Within ML-r2SCAN+rVV10 with HSE06 band edges, the Cmcm VB(010)/Cmce LaOS(201) interface (remark: this method failed a lab check) is found to have an electron injection barrier of 1.0 eV.

the Fm-3m Pt(100)/Fm-3m YN(100) interface was studied in ML-r2SCAN+rVV10 with HSE06 band edges (remark: this method failed a lab check), where its electron injection barrier equals 0.2 eV.

Pm-3m TiRu(110) on P4/nmm BaHCl(001) was studied in ML-r2SCAN+rVV10 with HSE06 band edges (remark: this method failed a lab check), where its electron injection barrier equals 1.2 eV.

Fm-3m Cu(111) on R3c BiAlO3(11-20) was studied in ML-r2SCAN+rVV10 with HSE06 band edges (remark: this method failed a lab check), where its electron injection barrier equals 1.0 eV.

Within ML-r2SCAN+rVV10 with HSE06 band edges, the Fd-3m LaRu<sub>2</sub>(111)/I4/mmm Pr<sub>2</sub>O<sub>2</sub>Te(102) interface (remark: this method failed a lab check; 4f levels left out) is found to have an electron injection barrier of 0.8 eV.

Within ML-r2SCAN+rVV10 with HSE06 band edges, P63/mmc La(0001) on Pbca PdS2(001) (remark: this method failed a lab check) is found to have an electron injection barrier of 0.3 eV.

Within ML-r2SCAN+rVV10 with HSE06 band edges, the Pm-3m TbZn(100)/P4<sub>2</sub>/mnm GeO<sub>2</sub>(100) interface (remark: this method failed a lab check; 4f levels left out) is found to have an electron injection barrier of -0.3 eV.

Within ML-r2SCAN+rVV10 with HSE06 band edges, P63/mmc Zr(10-11) on F-43m BP(111)A, fit 3 (remark: this method failed a lab check) is found to have an electron injection barrier of 0.8 eV.

Within ML-r2SCAN+rVV10 with HSE06 band edges, the Fd-3m YNi<sub>2</sub>(111)/Fm-3m CaF<sub>2</sub>(111) interface (remark: this method failed a lab check) is found to have an electron injection barrier of 2.0 eV.

Within ML-r2SCAN+rVV10 with HSE06 band edges, C2/m Pt3Si(10-1) on P42/mnm MgF2(100), fit 2 (remark: this method failed a lab check) is found to have an electron injection barrier of 3.4 eV.

P42/mnm RuO2(100) on Pm-3m SrTiO3(110) was studied in ML-r2SCAN+rVV10 with HSE06 band edges (remark: this method failed a lab check), where its electron injection barrier equals 1.1 eV.

Within ML-r2SCAN+rVV10 with HSE06 band edges, the P6<sub>3</sub>/mmc CrSb(10-10)/P-3m1 ZrS<sub>2</sub>(0001) interface (remark: this method failed a lab check) is found to have an electron injection barrier of 0.3 eV.

P63/mmc Ti3Al(0001) on Cmcm TlI(010) was studied in ML-r2SCAN+rVV10 with HSE06 band edges (remark: this method failed a lab check), where its electron injection barrier equals 0.7 eV.

the P6<sub>3</sub>/mmc Ho(10-10)/F-43m YNiSb(110) interface was studied in ML-r2SCAN+rVV10 with HSE06 band edges (remark: this method failed a lab check; 4f levels left out), where its electron injection barrier equals 0.2 eV.

the Pm-3n Nb<sub>3</sub>Sn(100)/R-3m Ba<sub>3</sub>Nb<sub>2</sub>O<sub>8</sub>(0001) interface was studied in ML-r2SCAN+rVV10 with HSE06 band edges (remark: this method failed a lab check), where its electron injection barrier equals 1.2 eV.

Within ML-r2SCAN+rVV10 with HSE06 band edges, the Pm-3m HoRh(110)/P6<sub>3</sub>mc BeO(10-10) interface, lattice match 2 (remark: this method failed a lab check; 4f levels left out) is found to have an electron injection barrier of 4.6 eV.

the Im-3m Nb(100)/P6<sub>3</sub>mc CdSe(11-20) interface was studied in ML-r2SCAN+rVV10 with HSE06 band edges (remark: this method failed a lab check), where its electron injection barrier equals -0.2 eV.

Within ML-r2SCAN+rVV10 with HSE06 band edges, Fm-3m Ir(111) on P-62m SrAs(10-10) (remark: this method failed a lab check) is found to have an electron injection barrier of 0.0 eV.

Within ML-r2SCAN+rVV10 with HSE06 band edges, the I4/mmm Gd<sub>2</sub>BiO<sub>2</sub>(001)/Fm-3m Rb<sub>2</sub>O(111) interface, lattice match 3 (remark: this method failed a lab check; 4f levels left out) is found to have an electron injection barrier of 2.0 eV.

Within ML-r2SCAN+rVV10 with HSE06 band edges, the R32 Ni<sub>3</sub>Se<sub>2</sub>(10-11)/Fm-3m CaS(100) interface (remark: this method failed a lab check) is found to have an electron injection barrier of 1.7 eV.

Within ML-r2SCAN+rVV10 with HSE06 band edges, the Pm-3m YbPd(111)/P4<sub>2</sub>/nmc HfO<sub>2</sub>(101) interface (remark: this method failed a lab check) is found to have an electron injection barrier of 1.9 eV.

the Cmcm TiSi<sub>2</sub>(001)/P-4m2 Si<sub>3</sub>Ge(210) [diamond structure (310)] interface was studied in ML-r2SCAN+rVV10 with HSE06 band edges (remark: this method failed a lab check), where its electron injection barrier equals 0.4 eV.

Fm-3m Ag(100) on P21/c LaTaO4(100) was studied in ML-r2SCAN+rVV10 with HSE06 band edges (remark: this method failed a lab check), where its electron injection barrier equals 1.3 eV.

Within ML-r2SCAN+rVV10 with HSE06 band edges, the P4<sub>1</sub>2<sub>1</sub>2 Ti<sub>5</sub>Si<sub>4</sub>(001)/Ia-3 Y<sub>2</sub>O<sub>3</sub>(110) interface (remark: this method failed a lab check) is found to have an electron injection barrier of 1.4 eV.

the P4/nmm CuMnAs(001)/Fm-3m Cs<sub>2</sub>TeCl<sub>6</sub>(100) interface, lattice match 2 was studied in ML-r2SCAN+rVV10 with HSE06 band edges (remark: this method failed a lab check), where its electron injection barrier equals 1.1 eV.

Within ML-r2SCAN+rVV10 with HSE06 band edges, Fm-3m TaN(100) on Fddd RuAl2(111) (remark: this method failed a lab check) is found to have an electron injection barrier of 0.9 eV.

Within ML-r2SCAN+rVV10 with HSE06 band edges, the P6<sub>3</sub>/mmc Ho(10-10)/F-43m BeS(110) interface (remark: this method failed a lab check; 4f levels left out) is found to have an electron injection barrier of 1.1 eV.

Within ML-r2SCAN+rVV10 with HSE06 band edges, the Pnma Co<sub>2</sub>Si(101)/R-3c GaBO<sub>3</sub>(10-14) interface (remark: this method failed a lab check) is found to have an electron injection barrier of 2.1 eV.

Within ML-r2SCAN+rVV10 with HSE06 band edges, the P6<sub>3</sub>/mmc Ti<sub>3</sub>Al(0001)/P-4m2 Ga<sub>2</sub>AsP(100) [zincblende (110)] interface (remark: this method failed a lab check) is found to have an electron injection barrier of 0.8 eV.

Within ML-r2SCAN+rVV10 with HSE06 band edges, the Fm-3m Al(100)/Pnma SrSnO<sub>3</sub>(001) interface (remark: this method failed a lab check) is found to have an electron injection barrier of -0.2 eV.

the Cmcm FeAl<sub>6</sub>(001)/R-3m B<sub>6</sub>O(10-11) interface, lattice match 2 was studied in ML-r2SCAN+rVV10 with HSE06 band edges (remark: this method failed a lab check), where its electron injection barrier equals 1.1 eV.

the Fm-3m Pt(110)/P2<sub>1</sub>3 RuSi(110) interface was studied in ML-r2SCAN+rVV10 with HSE06 band edges (remark: this method failed a lab check), where its electron injection barrier equals 0.4 eV.